Machine-learning estimates, not calculations

With estimated r²SCAN+rVV10, we obtain for In(101) deposited on ReB2(10−10) (rhenium diboride type) (remark: this method has passed no lab check, and failed one on pairs that react) an ideal work of separation of 2.52 J m-2.
With estimated r²SCAN+rVV10, we obtain for ThSe(100) [Fm-3m] on top of MgAl2C2(0001) [P-3m1] (remark: this method failed a lab check: work of separation) an ideal work of separation of 0.9 J m-2.
Calculations on P4/mmm FePt(100) on I41md NbAs(001) with estimated r²SCAN+rVV10 yield an ideal work of separation of 4.48 J m-2.
With estimated r²SCAN+rVV10, we obtain for Co2B(101) [I4/mcm] on top of Ru5Si3(010) [Pbam] an ideal work of separation of 4.23 J m-2.
With estimated r²SCAN+rVV10, we obtain for Er(0001) [P6_3/mmc] on top of Os(0001) [P6_3/mmc] an ideal work of separation of 4.38 J m-2.
Calculations on V3Si(100) [Pm-3n] on top of CoSi2(111) [Fm-3m] with estimated r²SCAN+rVV10 yield an ideal work of separation of 4.02 J m-2.
Calculations on Ca(111) deposited on TiSi2(001) (C49 structure) with estimated r²SCAN+rVV10 (remark: this method has passed no lab check, and failed one on pairs that react) yield an ideal work of separation of 1.86 J m-2.
With estimated r²SCAN+rVV10, we obtain for W(110) [Im-3m] on top of ZrCoBi(110) [F-43m] (remark: this method failed a lab check: work of separation) an ideal work of separation of 4.07 J m-2.
With estimated r²SCAN+rVV10, we obtain for ZrB2(11-20) [P6/mmm] on top of YTaO4(001) [P2/c] (remark: this method failed a lab check: work of separation) an ideal work of separation of 1.7 J m-2.
With estimated r²SCAN+rVV10, we obtain for Pm-3m FeNi3(111) on P-3m1 Er2O2Se(0001) (remark: this method failed a lab check: work of separation) an ideal work of separation of 1.63 J m-2.
With estimated r²SCAN+rVV10, we obtain for LaB6(111) [Pm-3m] on top of Cr2AlC(0001) [P6_3/mmc] an ideal work of separation of 4.33 J m-2.
With estimated r²SCAN+rVV10, we obtain for Ag3Sn(100) [Pmmn] on top of Hf2Si(211) [I4/mcm] an ideal work of separation of 2.57 J m-2.
With estimated r²SCAN+rVV10, we obtain for NbN(10-10) [P-6m2] on top of CuGaTe2(110) [I-42d] (remark: this method failed a lab check: work of separation) an ideal work of separation of 0.47 J m-2.
With estimated r²SCAN+rVV10, we obtain for Cu(100) [Fm-3m] on top of SrPo(100) [Fm-3m] (remark: this method failed a lab check: work of separation) an ideal work of separation of 1.13 J m-2.
With estimated r²SCAN+rVV10, we obtain for HfMo2(100) [Fd-3m] on top of BaO2(001) [I4/mmm] (remark: this method failed a lab check: work of separation) an ideal work of separation of 5.18 J m-2.
Calculations on Pnma CoB(110) on I4/mcm Ta2Si(101) with estimated r²SCAN+rVV10 yield an ideal work of separation of 5.21 J m-2.
With estimated r²SCAN+rVV10, we obtain for Ni3Sn4(20-1) [C2/m] on top of Li2Te(111) [Fm-3m] (remark: this method failed a lab check: work of separation) an ideal work of separation of 0.57 J m-2.
Calculations on MnPd(001) [P4/mmm] on top of Ni3Sn4(001) [C2/m] with estimated r²SCAN+rVV10 yield an ideal work of separation of 3.49 J m-2.
With estimated r²SCAN+rVV10, we obtain for Nb2AlC(0001) [P6_3/mmc] on top of LaCuO2(11-20) [R-3m] (remark: this method failed a lab check: work of separation) an ideal work of separation of 1.81 J m-2.
With estimated r²SCAN+rVV10, we obtain for NbIr3(100) [Pm-3m] on top of LuRh2(111) [Fd-3m] an ideal work of separation of 5.13 J m-2.
Calculations on P-62m Yb3Si5(10-11) on Fm-3m Al(110) with estimated r²SCAN+rVV10 yield an ideal work of separation of 1.78 J m-2.
With estimated r²SCAN+rVV10, we obtain for SrHg(111) [Pm-3m] on top of Pd(110) [Fm-3m] an ideal work of separation of 2.88 J m-2.
With estimated r²SCAN+rVV10, we obtain for Li(110) [Im-3m] on top of Ba2ZnSb2(010) [Ibam] (remark: this method failed a lab check: work of separation) an ideal work of separation of 0.7 J m-2.
With estimated r²SCAN+rVV10, we obtain for Co2B(110) [I4/mcm] on top of RuAl2(111) [Fddd] (remark: this method failed a lab check: work of separation) an ideal work of separation of 4.11 J m-2.